ML estimates for real and hypothetical materials.

At the ML-HSE06+D3 level, Cu₂MgGeO₃S [Cm] shows a predicted energy band gap of 2.0 eV.

At the ML model of an optimally tuned hybrid with spin-orbit coupling level, Lu₃BiO₃ [C2/m] shows a predicted energy band gap of 0.8 eV.

According to an ML model of a dielectric-dependent hybrid + SOC, the junction between β-Al₁.₂₅In₀.₅Ga₀.₂₅O₃ and β-Al₀.₂₅In₀.₂₅Ga₁.₅O₃ (substrate: β-Ga₂O₃(001)) (remark: this method failed a lab check) has a ΔEc (β-Al₀.₂₅In₀.₂₅Ga₁.₅O₃ relative to β-Al₁.₂₅In₀.₅Ga₀.₂₅O₃) of -0.4 eV.

At the ML model of a dielectric-dependent hybrid + SOC level, the junction between Ba₀.₅Sr₀.₅TiO₃ and SrTiO₃ (substrate: PrScO₃(001)) (remark: this method failed a lab check) shows a ΔEc (SrTiO₃ relative to Ba₀.₅Sr₀.₅TiO₃) of 0.1 eV.

At the ML-r²SCAN+rVV10 with HSE06 band edges level, I-42m Cu2HgGeS4(001) on P3221 SiO2(01-11), fit 2 shows a ΔEv (Cu₂HgGeS₄ relative to SiO₂) of 3.7 eV.

At the ML-r2SCAN level, a dilute B solute in Rh [Fm-3m] shows an E_sol relative to the pure solute element of -0.1 eV.

According to ML-r²SCAN+rVV10, YFeO₃(100) grown on In₄Sn₃O₁₂(001) (remark: this method failed a lab check) has a work of interfacial separation of 1.9 J/m^2.

According to ML-r2SCAN, Ba₄La₁₅In₁₉Au₁₂ [P2₁/m] has a shear modulus G of 24 GPa.